Estimates, from a fitted model

compound | ML-estimated atomic volume Ω [Å³]
HfPtBr6 29.6
CeMn2B6 9.35
Cd(PH3)2Cl2 15.33
Li4Be3As2.7V0.3BrO12 12.30
Mn2TeO3F2 13.64
Lu2Pb2S7O18 14.59
Rb3Sr4GeSe3F9 21.2
V2CdAs2O10 12.38
Ca5Ni2 30.1
TbCd1.25Si0.75 22.0
La3Ca2 40.4
EuNi5Bi3 18.08
Ni2FePO6 10.25
SrAl2Ge3H6O13 10.46
ErBS2O9 (Pnma) 12.36
Rb3As4H5O14 14.21